Surrogate-model predictions

cubic Pd3Sn (111) on a hexagonal InGaO3 (0001) substrate by ML-r2SCAN+rVV10 (remark: this method failed a lab check: work of separation) => work of separation 1.18 J/m²
Pm-3m TlCl(110) on F-43m AlP(110) by ML-r2SCAN+rVV10 => work of separation 0.92 J/m²
cubic Al (100) on a tetragonal CuAlS2 (110) substrate by ML-r2SCAN+rVV10 (remark: this method failed a lab check: work of separation) => work of separation 0.74 J/m²
cubic CoSb3 (110) on an orthorhombic PtO2 (010) substrate by ML-r2SCAN+rVV10 => work of separation 2.68 J/m²
cubic PdAs2 (111) on a rhombohedral TlSbTe2 (0001) substrate by ML-r2SCAN+rVV10 (remark: this method failed a lab check: work of separation) => work of separation 0.82 J/m²
cubic TmMg (110) on a cubic MgPd (110) substrate by ML-r2SCAN+rVV10 => work of separation 2.46 J/m²
Fddd Sc2Se3(001) on F-43m GaP(110) by ML-r2SCAN+rVV10 => work of separation 1.16 J/m²
orthorhombic Sr2Ge (100) on a tetragonal TaBO4 (110) substrate by ML-r2SCAN+rVV10 => work of separation 0.96 J/m²
cubic HfB12 (111) on a cubic Th (100) substrate by ML-r2SCAN+rVV10 => work of separation 4.46 J/m²
orthorhombic ZrSi (001) on a rhombohedral InSe (0001) substrate by ML-r2SCAN+rVV10 (remark: this method failed a lab check: work of separation) => work of separation 0.79 J/m²
P21212 Pd7Se4(110) on Pnma BaCu2S2(100) by ML-r2SCAN+rVV10 (remark: this method failed a lab check: work of separation) => work of separation 1.52 J/m²
orthorhombic TaNi3 (100) on a hexagonal Zr (0001) substrate by ML-r2SCAN+rVV10 => work of separation 4.42 J/m²
hexagonal ThIr5 (0001) on a cubic Ti3AlC (111) substrate by ML-r2SCAN+rVV10 => work of separation 6.58 J/m²
hexagonal Pt2Si3 (0001) on an orthorhombic Ag2SO4 (111) substrate by ML-r2SCAN+rVV10 (remark: this method failed a lab check: work of separation) => work of separation 1.46 J/m²
Fm-3m LaH2(111) on C2/m NbAs2(20-1) by ML-r2SCAN+rVV10 => work of separation 2.24 J/m²
tetragonal MgH2 (110) on a monoclinic Ta2O5 (110) substrate by ML-r2SCAN+rVV10 => work of separation 0.84 J/m²
cubic TmTl (100) on a tetragonal Ir3Si (001) substrate by ML-r2SCAN+rVV10 => work of separation 4.62 J/m²
cubic Mo3Si (110) on a cubic UO3 (110) substrate by ML-r2SCAN+rVV10 (remark: this method failed a lab check: work of separation) => work of separation 2.52 J/m²
tetragonal Hf5Te4 (110) on a tetragonal TiAl3 (001) substrate by ML-r2SCAN+rVV10 => work of separation 1.95 J/m²
Pm-3m AuZn(100) on P4/nmm ZrSiS(001) by ML-r2SCAN+rVV10 => work of separation 1.04 J/m²
hexagonal YB2 (10-11) on a monoclinic YTaO4 (001) substrate by ML-r2SCAN+rVV10 (remark: this method failed a lab check: work of separation) => work of separation 1.64 J/m²
Fd-3m PrPt2(110) on Pbcm TlF(100) by ML-r2SCAN+rVV10 (remark: this method failed a lab check: work of separation) => work of separation 1.16 J/m²
P4/mbm YB4(001) on I-42m Ag2BaGeS4(001) by ML-r2SCAN+rVV10 (remark: this method failed a lab check: work of separation) => work of separation 2.25 J/m²
Cu (001)–IrO2 (110) interface by ML-r2SCAN+rVV10 (remark: this method has passed no lab check, and failed one on pairs that react) => work of separation 2.47 J/m²